Estimated by a model fitted to DFT

Within ML-estimated HSE06 hybrid DFT, a F–P defect pair (FO–PO) in sapphire (alumina) is found to have a binding energy of the complex (neutral pair from neutral constituents, positive if bound) of 5.21 eV.
Within ML-predicted HSE06 hybrid DFT, a substitutional Cu impurity at the Zr site complexed with a vanadium interstitial in monoclinic zirconia in #14 is found to have a binding energy of the complex (Cu<sub>Zr</sub>′′′ + vanadium<sub>i</sub><sup>•</sup> → (Cu<sub>Zr</sub>-vanadium<sub>i</sub>)′′, positive if bound) of 1.9 eV.
Within ML-predicted HSE06 hybrid DFT, interstitial H next to interstitial Mn in wurtzite AlN in P63mc is found to have a binding energy of the complex (neutral pair from neutral constituents, positive if bound) of 2.37 eV.
A F–Mn defect pair (F<sub>i</sub>–Mn<sub>i</sub>) in magnesium oxide in #225 was studied in ML-estimated HSE06 hybrid DFT, where its binding energy of the complex (F<sub>i</sub>′ + Mn<sub>i</sub><sup>•••</sup> → (F<sub>i</sub>-Mn<sub>i</sub>)<sup>••</sup>, positive if bound) equals 1.76 eV.